Estimated by a model fitted to DFT

With ML-r2SCAN+rVV10, we obtain for a Hf$_{5}$Te$_{4}$(100)/Sb$_{2}$Te(0001) stack an ideal work of separation (W$_{sep}$) of 0.4 J m-2.

Calculations on a Mo$_{3}$B$_{2}$(201)/VB$_{2}$(10$\bar{1}$2) stack with ML-r2SCAN+rVV10 yield an ideal work of separation (W$_{sep}$) of 5 J m-2.

With ML-r2SCAN+rVV10, we obtain for a Sr$_{3}$V$_{2}$O$_{8}$(01$\bar{1}$2)/SrTiO$_{3}$(100) stack an ideal work of separation (W$_{sep}$) of 1.25 J m-2.

Calculations on a CuAu(110)/RuO$_{2}$(101) stack with ML-r2SCAN+rVV10 yield an ideal work of separation (W$_{sep}$) of 1.6 J m-2.

With ML-r2SCAN+rVV10, we obtain for a Pd$_{3}$Te$_{2}$(010)/Rb$_{2}$S(110) stack (remark: this method failed a lab check: work of separation) an ideal work of separation (W$_{sep}$) of 0.76 J m-2.

With ML-r2SCAN+rVV10, we obtain for Pnma TiSi(110) on Fm-3m Ag(111) an ideal work of separation (W$_{sep}$) of 2.03 J m-2.

With ML-r2SCAN+rVV10, we obtain for a RbSmS$_{2}$(0001)/SrIn$_{2}$P$_{2}$(0001) stack an ideal work of separation (W$_{sep}$) of 0.36 J m-2.

Calculations on Ni(001) on KCl(001) (rock salt structure) with ML-r2SCAN+rVV10 (remark: this method failed a lab check: a work of adhesion's change between two substrates) yield a separation work of 0.49 J m-2.

Calculations on R32 Ni3S2(01-12) on Pbca PdS2(001) with ML-r2SCAN+rVV10 (remark: this method failed a lab check: work of separation) yield an ideal work of separation (W$_{sep}$) of 1.36 J m-2.

With ML-r2SCAN+rVV10, we obtain for P-6m2 LiPd(10-11) on I4/mmm WSi2(101) an ideal work of separation (W$_{sep}$) of 2.85 J m-2.

Calculations on a Ti$_{2}$AlN(0001)/MnIr(112) stack with ML-r2SCAN+rVV10 yield an ideal work of separation (W$_{sep}$) of 4.87 J m-2.

Calculations on a Ba$_{4}$As$_{2}$O(001)/Lu$_{2}$O$_{3}$(100) stack with ML-r2SCAN+rVV10 yield an ideal work of separation (W$_{sep}$) of 1.53 J m-2.

Calculations on Pbcn V2C(010) on R-3 ZnGeO3(0001) with ML-r2SCAN+rVV10 (remark: this method failed a lab check: work of separation) yield an ideal work of separation (W$_{sep}$) of 1.97 J m-2.

Calculations on Ag(111) on KMgF3(110) (cubic perovskite structure) with ML-r2SCAN+rVV10 (remark: this method failed a lab check: a work of adhesion's change between two substrates) yield a separation work of 0.42 J m-2.

With ML-r2SCAN+rVV10, we obtain for a Nb$_{3}$Sn(110)/Sr$_{3}$P$_{2}$O$_{8}$(01$\bar{1}$2) stack (remark: this method failed a lab check: work of separation) an ideal work of separation (W$_{sep}$) of 1.51 J m-2.

Calculations on a trigonal La$_{2}$O$_{3}$(01$\bar{1}$1)/NiCl$_{2}$(0001) stack with ML-r2SCAN+rVV10 yield an ideal work of separation (W$_{sep}$) of 0.38 J m-2.

With ML-r2SCAN+rVV10, we obtain for a Co$_{2}$MnSi(111)/Ir(111) stack an ideal work of separation (W$_{sep}$) of 4.83 J m-2.

With ML-r2SCAN+rVV10, we obtain for a PrH$_{2}$(111)/Pt(111) stack an ideal work of separation (W$_{sep}$) of 3.58 J m-2.

With ML-r2SCAN+rVV10, we obtain for a FeNi$_{3}$(100)/In(110) stack an ideal work of separation (W$_{sep}$) of 2.64 J m-2.

With ML-r2SCAN+rVV10, we obtain for a PtCoO$_{2}$(0001)/TaO$_{2}$(101) stack an ideal work of separation (W$_{sep}$) of 4.81 J m-2.

Calculations on Fm-3m Co2MnGe(110) on C2/m TiO(201) with ML-r2SCAN+rVV10 yield an ideal work of separation (W$_{sep}$) of 2.86 J m-2.

Calculations on a KDyS$_{2}$(10$\bar{1}$4)/BaSnO$_{3}$(100) stack with ML-r2SCAN+rVV10 yield an ideal work of separation (W$_{sep}$) of 1.82 J m-2.

With ML-r2SCAN+rVV10, we obtain for a Sm(0001)/Zr$_{2}$Ni(101) stack an ideal work of separation (W$_{sep}$) of 2.76 J m-2.

Calculations on a cubic ScAl3(110)/cubic Tl2PtCl6(110) stack with ML-r2SCAN+rVV10 (remark: this method failed a lab check: work of separation) yield an ideal work of separation (W$_{sep}$) of 1.76 J m-2.

With ML-r2SCAN+rVV10, we obtain for a Cd(0001)/LaAlO$_{3}$(10$\bar{1}$4) stack (remark: this method failed a lab check: a work of adhesion's change between two substrates) a separation work of 0.6 J m-2.

Calculations on a VRh$_{3}$(100)/Cu$_{3}$Au(100) stack with ML-r2SCAN+rVV10 yield an ideal work of separation (W$_{sep}$) of 5.12 J m-2.

With ML-r2SCAN+rVV10, we obtain for Cmce Ga(001) on C2/m In2Ge2O7(010) (remark: this method failed a lab check: work of separation) an ideal work of separation (W$_{sep}$) of 1.53 J m-2.

With ML-r2SCAN+rVV10, we obtain for a TbHg(110)/Hf$_{2}$Si(101) stack an ideal work of separation (W$_{sep}$) of 2.59 J m-2.

With ML-r2SCAN+rVV10, we obtain for a TiGa$_{3}$(001)/Ba$_{3}$SnO(110) stack an ideal work of separation (W$_{sep}$) of 1.06 J m-2.

With ML-r2SCAN+rVV10, we obtain for a TbZn(110)/PdCu$_{3}$(100) stack an ideal work of separation (W$_{sep}$) of 3.29 J m-2.

With ML-r2SCAN+rVV10, we obtain for a rhombohedral MoS$_{2}$(0001)/CaIr$_{2}$P$_{2}$(0001) stack an ideal work of separation (W$_{sep}$) of 0.77 J m-2.

With ML-r2SCAN+rVV10, we obtain for an AlP(110)/MgSe$_{2}$(110) stack an ideal work of separation (W$_{sep}$) of 1.1 J m-2.